formula, symmetry, case, method, remark, result
cubic Mg(VO3)2(100) slab, Pa-3, from the bulk band edges, ML-DFT-r2SCAN, -, ionisation energy 9.35 eV
rhombohedral Cd-Rh-Zn compound Cd2RhZn3(21-31) slab, R-3m, -, ML-DFT-r2SCAN, -, vacuum work function 4.12 eV
gallium nitride with an amorphous Si0.6Y0.4O1.1N0.47 overlayer, -, -, ML-r²SCAN with hybrid band edges, a learned potential made the glass; this method failed a lab check, electron barrier height 2.39 eV
cubic Cu-Ni-Ru compound Cu3NiRu, Pm-3m, -, ML-DFT-r2SCAN, -, elastic shear modulus 67 GPa